Neural-network predictions for known or invented materials (not simulated directly):

When orthorhombic Pt₂Ir₄Cr₄NbTaSr in Cmm2 is calculated with ML-r²SCAN, the predicted band gap E_g is 0.0 eV. When CsSi3As3 in Pbam is calculated with ML-r²SCAN, the predicted band gap E_g is 1.4 eV. When trigonal AuRu₂La₃Ca₃ in P3̄m1 is calculated with ML-r²SCAN, the predicted band gap E_g is 0.0 eV. We ran ML-r²SCAN on tetragonal NiSmSi in I4₁md (remark: 4f levels left out) and found that its predicted band gap E_g is 0.0 eV. When CoSnGeW2O10 in C2/m is calculated with ML-r²SCAN, the predicted band gap E_g is 0.8 eV. We ran ML-r²SCAN on CaHfTiZnO6 in P-1 and found that its predicted band gap E_g is 3.7 eV. When triclinic C₁₈H₁₇BrO₄ in P1̄ is calculated with ML-r²SCAN, the predicted band gap E_g is 3.1 eV. When CaAg4P2 in Cmmm is calculated with ML-r²SCAN, the predicted band gap E_g is 0.0 eV. When rhombohedral InTlK₂Cl₆ in R3 is calculated with ML-r2SCAN+rVV10, the predicted band gap E_g is 3.4 eV. When rhombohedral In₂Zn₂Sc₂La in R3̄m is calculated with ML-r²SCAN, the predicted band gap E_g is 0.0 eV. When monoclinic WGaInO₆ in P2₁/c is calculated with ML-r²SCAN, the predicted band gap E_g is 3.1 eV. When rhombohedral V₂RbSe₄ in R3̄m is calculated with ML-r²SCAN, the predicted band gap E_g is 0.0 eV. When tetragonal ZnNi₅Ti₄ in P4/mmm is calculated with ML-r²SCAN, the predicted band gap E_g is 0.0 eV. We ran ML-r²SCAN on monoclinic GaHf₆Ge₃N₁₃ in P2/m and found that its predicted band gap E_g is 1.2 eV. When rhombohedral AgAu₃Sc₄ in R3̄m is calculated with ML-r²SCAN, the predicted band gap E_g is 0.0 eV. When orthorhombic La₃MgGe₅Ir₆Ru₆ in Cmmm is calculated with ML-r²SCAN, the predicted band gap E_g is 0.0 eV.